compound  symmetry  system  method  remark  transition level above valence band (+1/0) [eV]
Cs3 Ge44 Na1 Si6  P2₁, No. 4  Sb(Ge)  ML-r²SCAN with HSE06 band edges  further charges may be stable  0.80
As4 Ge1 Sr4  P4₂/nmc, No. 137  Asᵢ  ML-r²SCAN with HSE06 band edges  further charges may be stable  0.53
Ba2 O5 Y2  C2/m, No. 12  Br(O)  ML-r²SCAN with HSE06 band edges  further charges may be stable  4.26
S5 Sr6 Te1  C2/m, No. 12  Co(Sr)  ML-DFT-HSE06  further charges may be stable  0.27